Compound; Theory; Remark; Interface separation energy [J/m²]
SrMg(111) (Pm-3m) deposited on FePt(101) (P4/mmm); ML-r²SCAN+rVV10; this method failed a lab check; 2.47